Rough figures, taken from calculations and perturbed at random.

With exchange and correlation described by approximate DFT-HSE06, the metastable E_CBM - E(+3/+2) for Nb on Sn's site next to a vacancy of O in rutile SnO2 (P42/mnm) is about 0.54 eV.
We report the approximate DFT-HSE06 metastable E_CBM - E(+2/+1) for a nearest-neighbor v_O–Sn_Ga pair in β-gallium oxide as about 2.6 eV.
As for Ta on Hf's site next to interstitial H in HfZrO4 (Pc, an ordered alloy) (remark: some electrons of Ta_Hf–H_i(-3) may be the host's own), the metastable E_CBM - E(-3/-4) with approximate DFT-HSE06 comes out at about 0.76 eV.
Approximate DFT-HSE06 | a nearest-neighbor O_P–Cd_Ga pair in zinc-blende gallium phosphide (#216) | metastable E_CBM - E(0/-1) | 0.44 eV
As for F on O's site next to Si on Hf's site in HfO2 (Pca21), the metastable donor ionization energy (+1/0) with approximate DFT-HSE06 comes out at about 0.99 eV.
Within approximate DFT-HSE06, the metastable E_CBM - E(+3/+2) for F on O's site next to N on O's site in anatase TiO2 (I41/amd) comes to 1.20 eV.
Here the metastable E_CBM - E(0/-1) for a nearest-neighbor v_As–C_As pair in B3 aluminum arsenide is given by approximate DFT-HSE06 as about 0.6 eV.
The approximate DFT-HSE06 result for the metastable donor ionization energy (+1/0) of Hᵢ in diamond cubic silicon is about 0.24 eV.
Based on approximate DFT-HSE06, the metastable E_CBM - E(0/-1) for Hᵢ in zinc-blende silicon carbide is estimated at 1.1 eV.
For the metastable donor ionization energy (+1/0) for a nearest-neighbor N_O–F_O pair in ordered Hf₀.₅Zr₀.₅O₂ (#7, ordered arrangement of the alloy atoms), the approximate DFT-HSE06 value is about 3.87 eV.
For reference, the approximate DFT-HSE06 metastable E_CBM - E(+5/+4) for a nearest-neighbor v_Mg–N_O pair in rock-salt magnesium oxide (remark: N_O–v_Mg(+5) may not be converged; N_O–v_Mg can rearrange into a lower defect) is 5.44 eV.
Note on a nearest-neighbor O_F–O_F pair in cubic calcium fluoride: metastable E_CBM - E(0/-1) with approximate DFT-HSE06 is about 4.36 eV.
The value we adopt for the approximate DFT-HSE06 metastable E_CBM - E(-2/-3) of Ga_Hf in ordered Hf₀.₅Zr₀.₅O₂ (#7, ordered arrangement of the alloy atoms) (remark: some electrons of Ga_Hf(-3) may be the host's own; the host may rearrange around Ga_Hf(-3)) is 1.0 eV.
